Surrogate-model predictions

With ML-estimated HSE06, we obtain for interstitial W [+3] in ZnSe (zinc-blende) a migration barrier of 1.37 eV.
Calculations on interstitial Pt diffusion in GaP (F-43m) (zinc-blende, charge 0) with ML-predicted r2SCAN yield a migration barrier of 0.66 eV.